A fitted model's guesses for real and hypothetical materials (not first-principles results)

NiCoSiP (Pmc21, #26)
functional: ML-r2SCAN meta-GGA
predicted bandgap: 0.00 eV

a-Hf0.8P0.2O2.1
functional: ML-r²SCAN+rVV10
remark: a learned potential made the glass
modulus of elasticity: 118 GPa